Ag2CdGeS4 [I-4] by ML-r²SCAN and HSE06 → size of hydrostatic d 0.06 pC/N